Surrogate-model predictions.

crystalline Tc on top of a-ZrO<sub>2</sub> | ML-r2SCAN (remark: a learned potential made the glass; this method failed a lab check) | effective metal work function 4.24 eV
C<sub>12</sub>H<sub>13</sub>N<sub>3</sub>S (P-1), native sulfur interstitial (S<sub>i</sub>) | ML-HSE06 (remark: further charges may be stable) | (0/+) level relative to the valence band maximum 0.39 eV
A-type sesquioxide-structured La<sub>2</sub>O<sub>3</sub>(0001)–In(101) interface | ML-r2SCAN+rVV10 with HSE06 band edges | n-type barrier height 1.86 eV
Bi2Te3 (R3m) | ML-r2SCAN | high-frequency relative permittivity 22.2
Ga<sub>4</sub>Sn<sub>10</sub>Bi<sub>6</sub>O<sub>35</sub> (C2/m), migration of the oxygen vacancy, ion charge: -2, path: the easiest | ML-HSE06 on a learned potential's paths | diffusion barrier 0.88 eV
TiTe<sub>2</sub>/monolayer SnS contact | ML-r2SCAN+rVV10 | work of adhesion W<sub>adh</sub> for rigid separation 0.33 J/m^2
K<sub>2</sub>NaPaSe<sub>4</sub> (Pmn2<sub>1</sub>) | ML-r2SCAN | predicted band gap E<sub>g</sub> 1.58 eV
Ca<sub>2</sub>TiGeO<sub>6</sub> (P4/mmm) | ML-r2SCAN (remark: without LO-TO splitting) | highest Γ-point phonon frequency 832 1/cm
LaY4Ti2Ge8Ru6Pt4 (P-4m2) | ML-r2SCAN | predicted band gap E<sub>g</sub> 0.00 eV
Y4AuPt3 (P4/mmm) | ML-r2SCAN | shear modulus 36.5 GPa
hexagonal PbI<sub>2</sub>(0001) contacted by cubic Ag(100) | ML-r2SCAN+rVV10 with HSE06 band edges (remark: this method failed a lab check) | n-type barrier height -0.42 eV
CoNb on amorphous HfO2 | ML-r2SCAN (remark: a learned potential made the glass; this method failed a lab check) | effective metal work function 3.82 eV
ZnSc<sub>3</sub>Zr<sub>9</sub>C<sub>14</sub> (P6<sub>3</sub>/mmc) | ML-r2SCAN | shear modulus 133 GPa
tetragonal Ba<sub>2</sub>ZnN<sub>2</sub>(110) on top of orthorhombic SiSe<sub>2</sub>(010) | ML-r2SCAN+rVV10 with HSE06 band edges | hole barrier from Ba<sub>2</sub>ZnN<sub>2</sub> into SiSe<sub>2</sub> 1.98 eV
Sc<sub>6</sub>Bi<sub>2</sub>Pb<sub>3</sub>Se<sub>2</sub>S<sub>13</sub> (I-4), (100) facet | ML-r2SCAN | ionisation energy 5.26 eV
RhIr<sub>3</sub>Si<sub>4</sub> (Pm) | ML-r2SCAN | predicted band gap E<sub>g</sub> 0.00 eV
amorphous Sn62W21Mg17 oxide | ML-r2SCAN+rVV10 (remark: a learned potential made the glass) | Young's modulus 103 GPa
Ni<sub>2</sub>NbSn (Fm-3m) | ML-PBEsol+SOC | ρ(300 K) 64 μΩ cm
OsC (P-6m2) | ML-r2SCAN, from the Fermi surface | mean intraband plasma frequency 5.45 eV
YAu on ZnO(0001) | ML-r2SCAN | interfacial energy -4.23 J/m^2
cubic Li<sub>3</sub>Sb(100)/trigonal BaSb<sub>2</sub>O<sub>6</sub>(10-11) | ML-r2SCAN+rVV10 (remark: this method failed a lab check) | work per unit area to separate the interface into two free surfaces 1.69 J/m^2
Ta<sub>4</sub>Mo<sub>3</sub> (R-3m) | ML-r2SCAN | predicted band gap E<sub>g</sub> 0.00 eV
amorphous 25.9La<sub>2</sub>O<sub>3</sub>-51.9TiO<sub>2</sub>-22.2Al<sub>2</sub>O<sub>3</sub> (mol%) | ML-r2SCAN+rVV10 (remark: a learned potential made the glass) | mass density (ρ) 4.71 g/cc
Ca(111) on Si-ended V3Si(111) (A15 structure) | ML-r2SCAN+rVV10 (remark: this method failed a lab check) | reversible work per unit area to separate the interface into two free surfaces 2.04 J/m^2
CaSiO<sub>2</sub> (P2<sub>1</sub>/m), (100) facet, from the bulk band edges | ML-HSE06 | ionisation energy 3.64 eV
BaRhZn<sub>3</sub> (Imma) | ML-r2SCAN | intraband plasma frequency 3.41 eV
bilayer NiTe | ML-r2SCAN+rVV10 (remark: this method failed a lab check) | energy per unit area required to separate the layers 0.607 J/m^2
Au2RuO5 (P21/m) | ML-r2SCAN | intraband plasma frequency 1.39 eV
amorphous 65.2HfO<sub>2</sub>-22.5ZrO<sub>2</sub>-9Al<sub>2</sub>O<sub>3</sub>-3.4La<sub>2</sub>O<sub>3</sub> (mol%) | ML-r2SCAN with HSE06's shift (remark: a learned potential made the glass; this method failed a lab check) | predicted Tauc optical gap 5.40 eV
KAgSeCl<sub>6</sub> (P312) | ML-r2SCAN+rVV10 | heat of formation -0.95 eV/atom
CaZnSi<sub>2</sub>As<sub>4</sub> (I-4), zinc antisite on the arsenic site (Zn<sub>As</sub>) | ML-DD-RSH-CAM (remark: further charges may be stable) | (-/0) level relative to the valence band maximum 0.92 eV
FePt<sub>3</sub> (Cmmm), (100) facet | ML-r2SCAN | E<sub>surf</sub> 2.12 J/m^2